compound; symmetry; theory; energy of the lowest non-ferromagnetic order relative to the ferromagnetic state [meV per magnetic atom]
Ni9H4Se2O18; C222; ML-r2SCAN+U+rVV10; -33